Estimates from a network trained on simulations for known or invented materials (not first-principles results):

ML-r2SCAN run on CrMg2N4Ti (#10) finished: θ_D = 917 K
ML-r2SCAN run on Al2Au6Ge2MgNi4 (#4) finished: θ_D = 234 K
ML-r2SCAN run on La2NiRu3 (#166) finished: θ_D = 213 K
ML-r2SCAN run on Ge3MgNb4 (#140) finished: θ_D = 442 K
ML-r2SCAN run on Hf2PAs (R-3m) finished: θ_D = 351 K
ML-r2SCAN run on Al3Au2Nb3Sc (#189) finished: θ_D = 366 K
ML-r2SCAN run on P2Pd3Si3 (#162) finished: θ_D = 349 K
ML-r2SCAN run on Sc4Sn2C (I4/mmm) finished: θ_D = 403 K
ML-r²SCAN+U run on MgZn6V12O24 (P1) finished: θ_D = 541 K
ML-r2SCAN run on Cu3Hf2 (#139) finished: θ_D = 278 K
ML-r²SCAN+rVV10 run on S4ScSe (#10) finished: θ_D = 270 K
ML-r2SCAN run on CHfNbSc (#187) finished: θ_D = 349 K
ML-r2SCAN run on Sr4MgZn2Ga (R-3m) finished: θ_D = 223 K
ML-r²SCAN+rVV10 run on CdHgMgSe4Zn (#2) finished: θ_D = 194 K
ML-r2SCAN run on Cu2MgS4Si (#31) finished: θ_D = 380 K
ML-r2SCAN run on Cu2NiS4Si (#121) finished: θ_D = 385 K